1. Mg2InSbTe2 (R3m): ML-DFT-HSE06 high-frequency relative permittivity 7.27
2. CuMnO2 (R-3m, No. 166): ML-HSE06, on the structure from r2SCAN+U high-frequency relative permittivity 6.09